Estimated by a model fitted to DFT

Formula & Case & Theory & Result \\
\hline
zinc-blende GaAs & Al_Ga-F_As complex & ML-estimated HSE06 & pair binding energy at total charge -2 0.61 eV \\
wurtzite GaN & Cl_N-V_N complex & ML-HSE06 & pair binding energy (Cl_N(0) + v_N(0) → Cl_N–v_N(0)) 1.27 eV \\